- monoclinic Na$_2$CaF$_8$ (space group No. 8): ML-r2SCAN P-wave velocity V$_P$ 4.53 km s⁻¹
- tetragonal Pt$_2$Se (space group No. 129): ML-r²SCAN+rVV10 P-wave velocity V$_P$ 3.55 km s⁻¹
- Sr14Ca3Si7Sn2 (space group Pnma): ML-r2SCAN P-wave velocity V$_P$ 4.26 km s⁻¹
- AlB (space group P63/mmc): ML-r2SCAN P-wave velocity V$_P$ 9.55 km s⁻¹